Estimated by a model fitted to DFT

Calculations on a pair made of a Cu interstitial and a vanadium interstitial in 3C-carborundum with estimated HSE06 yield a binding energy of the complex for EF at midgap (energy released on pairing) of 0.2 eV.
Calculations on the Be_{Zn}–Hf_{Zn} pair in B4 zinc monoxide with surrogate HSE06 yield a binding energy of the complex for neutral defects (energy released on pairing) of 0.16 eV.
With estimated HSE06, we obtain for the Al_{W}–B_{W} pair in 2H-tungsten(IV) selenide a binding energy of the complex for neutral defects (energy released on pairing) of 0.8 eV.
With estimated HSE06, we obtain for the Al_{Hf}–V_{Si} pair in hafnium(IV) silicate [I4₁/amd, #141] a binding energy of the complex for Al_{Hf}• + V_{Si}× -> (Al_{Hf}–V_{Si})• (energy released on pairing) of 1.51 eV.
With ML-predicted HSE06, we obtain for the V_{Ga}–Nᵢ pair in wurtzite gallium mononitride a binding energy of the complex for V_{Ga}′ + Nᵢ• -> (V_{Ga}–Nᵢ)× (energy released on pairing) of 4.23 eV.
With estimated HSE06, we obtain for a pair made of a substitutional vanadium impurity and a Mn interstitial in diamond cubic elemental silicon [Fd3̄m, #227] a binding energy of the complex for vanadium_{Si}• + Mnᵢ• -> (vanadium_{Si}–Mnᵢ)•• (energy released on pairing) of 0.62 eV.
Calculations on the Ca_{Hf}–Sr_{Zr} pair in ordered Hf₀.₅Zr₀.₅O₂ [Pc, #7] (alloy in an ordered configuration) with ML-predicted HSE06 yield a binding energy of the complex for Ca_{Hf}× + Sr_{Zr}• -> (Ca_{Hf}–Sr_{Zr})• (energy released on pairing) of 0.9 eV.
With ML-estimated HSE06, we obtain for the Si_{Hf}–Nᵢ pair in polar orthorhombic hafnium(IV) oxide [Pca2₁, #29] a binding energy of the complex for Si_{Hf}× + Nᵢ••• -> (Si_{Hf}–Nᵢ)••• (energy released on pairing) of 2.52 eV.
Calculations on the Mg_{B}–Cᵢ pair in zinc-blende boron nitride with ML-HSE06 yield a binding energy of the complex for Mg_{B}′ + Cᵢ′ -> (Mg_{B}–Cᵢ)′′ (energy released on pairing) of 0.44 eV.
With ML-HSE06, we obtain for the Cu_{Sn}–N_{O} pair in rutile tin(IV) oxide [P4₂/mnm, #136] a binding energy of the complex for Cu_{Sn}× + N_{O}•• -> (Cu_{Sn}–N_{O})•• (energy released on pairing) of 4.43 eV.
With surrogate HSE06, we obtain for As on In's site next to Zn on In's site in zinc-blende InP [F-43m] a binding energy of the complex for neutral defects (energy released on pairing) of 1.24 eV.
Calculations on the Cu_{Ga}–Na_{Ga} pair in ZB gallium monoarsenide with estimated HSE06 yield a binding energy of the complex for Cu_{Ga}′ + Na_{Ga}′ -> (Cu_{Ga}–Na_{Ga})′′ (energy released on pairing) of 0.21 eV.
Calculations on the Ge_{Al}–W_{Al} pair in sapphire (aluminum(III) oxide) with surrogate HSE06 yield a binding energy of the complex for EF at the CBM (energy released on pairing) of -0.44 eV.
Calculations on the Fe_{In}–Ni_{In} pair in c-diindium trioxide with ML-estimated HSE06 yield a binding energy of the complex for EF at the CBM (energy released on pairing) of -0.13 eV.
With ML-HSE06, we obtain for the V_{Ge}–Clᵢ pair in diamond-cubic germanium [Fd3̄m, #227] a binding energy of the complex for neutral defects (energy released on pairing) of 2.54 eV.
Calculations on the Si_{O}–Liᵢ pair in monoclinic gallium sesquioxide with ML-predicted HSE06 yield a binding energy of the complex for Si_{O}•••• + Liᵢ• -> (Si_{O}–Liᵢ)••••• (energy released on pairing) of -1.2 eV.
With surrogate HSE06, we obtain for the N_{Ge}–Niᵢ pair in zinc-blende Si₀.₅Ge₀.₅ [F4̄3m, #216] (alloy in an ordered configuration) a binding energy of the complex for N_{Ge}× + Niᵢ× -> (N_{Ge}–Niᵢ)× (energy released on pairing) of 0.72 eV.
Calculations on the Al_{C}–Kᵢ pair in carbon [Fd3̄m, #227] with ML-predicted HSE06 yield a binding energy of the complex for Al_{C}′ + Kᵢ• -> (Al_{C}–Kᵢ)× (energy released on pairing) of 1.25 eV.
Calculations on the I_{O}–Mnᵢ pair in m-zirconium(IV) oxide with estimated HSE06 yield a binding energy of the complex for I_{O}• + Mnᵢ′ -> (I_{O}–Mnᵢ)× (energy released on pairing) of 0.61 eV.
Calculations on the Cl_{O}–Y_{Ti} pair in anatase titanium(IV) oxide with ML-HSE06 yield a binding energy of the complex for Cl_{O}••••••• + Y_{Ti}′ -> (Cl_{O}–Y_{Ti})•••••• (energy released on pairing) of 0.65 eV.
With ML-estimated HSE06, we obtain for the Y_{Al}–Liᵢ pair in w-aluminium nitride a binding energy of the complex for Y_{Al}× + Liᵢ• -> (Y_{Al}–Liᵢ)• (energy released on pairing) of 0.22 eV.
With ML-estimated HSE06, we obtain for Y on Mg's site next to a vacancy of O in MgO [Fm-3m] a binding energy of the complex for Y_{Mg}× + V_{O}× + e⁻ -> (Y_{Mg}–V_{O})′ (energy released on pairing) of 0.95 eV.
Calculations on the La_{Ga}–Se_{O} pair in indium gallium zinc oxide [P2/m, #10] (alloy in an ordered configuration) with estimated HSE06 yield a binding energy of the complex for La_{Ga}× + Se_{O}•••• -> (La_{Ga}–Se_{O})•••• (energy released on pairing) of 0.84 eV.
With ML-estimated HSE06, we obtain for Sc on Al's site next to a vacancy of Al in rhombohedral LaAlO3 [R-3c] a binding energy of the complex for EF at the VBM (energy released on pairing) of -0.5 eV.